Estimated by a model fitted to DFT

| Formula | Symmetry | System | Method | Result |
|---|---|---|---|---|
| corundum (Al$_{2}$O$_{3}$) | - | carbon-nitrogen pair ($\mathrm{C_{O}}$–$\mathrm{N_{i}}$) | estimated HSE06 hybrid DFT | binding energy (positive = bound) for $\mathrm{C_{O}}^{0}$ + $\mathrm{N_{i}}^{-1}$ → ($\mathrm{C_{O}}$-$\mathrm{N_{i}}$)$^{-1}$ 1.82 eV |
| diamond cubic Si | - | pair made of a substitutional vanadium dopant and a manganese interstitial defect | ML-predicted HSE06 hybrid DFT | binding energy (positive = bound) for E$_{F}$ at the CBM 1.17 eV |
| α-quartz SiO2 | P3221 | P on Si's site next to interstitial Na | surrogate HSE06 hybrid DFT | binding energy (positive = bound) for $\mathrm{P_{Si}}^{-1}$ + $\mathrm{Na_{i}}^{-1}$ → ($\mathrm{P_{Si}}$-$\mathrm{Na_{i}}$)$^{-2}$ 0.53 eV |
| zincblende GaAs | - | aluminum-lanthanum pair ($\mathrm{Al_{Ga}}$–$\mathrm{La_{Ga}}$) | estimated HSE06 hybrid DFT | binding energy (positive = bound) for E$_{F}$ at midgap 0.05 eV |
| wurtzite ZnO | No. 186 | lithium-selenium pair ($\mathrm{Li_{Zn}}$–$\mathrm{Se_{O}}$) | estimated HSE06 hybrid DFT | binding energy (positive = bound) for $\mathrm{Li_{Zn}}^{-1}$ + $\mathrm{Se_{O}}^{0}$ → ($\mathrm{Li_{Zn}}$-$\mathrm{Se_{O}}$)$^{-1}$ 0.12 eV |
| wurtzite AlN | - | zinc-zinc pair ($\mathrm{Zn_{Al}}$–$\mathrm{Zn_{Al}}$) | ML-estimated HSE06 hybrid DFT | binding energy (positive = bound) for neutral defects 0.17 eV |
| cubic Y$_{2}$O$_{3}$ | - | carbon-potassium pair ($\mathrm{C_{Y}}$–$\mathrm{K_{i}}$) | surrogate HSE06 hybrid DFT | binding energy (positive = bound) for $\mathrm{C_{Y}}^{-3}$ + $\mathrm{K_{i}}^{+1}$ → ($\mathrm{C_{Y}}$-$\mathrm{K_{i}}$)$^{-2}$ 2.04 eV |
| wurtzite GaN | - | arsenic-carbon pair ($\mathrm{As_{Ga}}$–$\mathrm{C_{Ga}}$) | surrogate HSE06 hybrid DFT | binding energy (positive = bound) for neutral defects 1.33 eV |